crystal	theory	remark	result
amorphous Sr₀.₅₂Al₀.₄₈O₀.₇N₀.₃₆	ML-r²SCAN	a learned potential made the glass	predicted band gap including tail states 2.17 eV
amorphous Se67Al33 oxide	ML-HSE06	a learned potential made the glass	predicted band gap including tail states 4.58 eV
amorphous Al51As34Y15 oxynitride with 29% N	ML-r²SCAN	a learned potential made the glass	predicted band gap including tail states 2.98 eV
amorphous Ta43Mg38Ga10Sc9 oxide	ML-HSE06	a learned potential made the glass	predicted band gap including tail states 4.94 eV
amorphous SiO₂–MgO (74 mol% SiO₂, 26 mol% MgO)	ML-HSE06	a learned potential made the glass	predicted band gap including tail states 5.58 eV
amorphous Ga₄Ge₅Sb₁₁Se₈₀ (at.%)	ML-r2SCAN+D3	a learned potential made the glass	predicted electronic band gap ignoring tail states 1.32 eV
amorphous Ta57Si25Al18 oxynitride with 20% N	ML-HSE06	a learned potential made the glass	predicted band gap including tail states 3.65 eV
amorphous As₄₂S₅₈ (at.%)	ML-HSE06	a learned potential made the glass	predicted electronic band gap ignoring tail states 2.66 eV
amorphous As73Y27 oxide	ML-r²SCAN	a learned potential made the glass	predicted band gap including tail states 3.56 eV
amorphous Si82Y14Sc4 oxynitride with 9% N	ML-HSE06	a learned potential made the glass	predicted band gap including tail states 5.08 eV
amorphous La₂O₃–SiO₂–MgO (32.5 mol% La₂O₃, 50.3 mol% SiO₂, 17.2 mol% MgO)	ML-r²SCAN	a learned potential made the glass	predicted band gap including tail states 4.43 eV
amorphous Si₂₄Te₅₀Se₂₆ (at.%)	ML-HSE06	a learned potential made the glass	predicted electronic band gap ignoring tail states 1.88 eV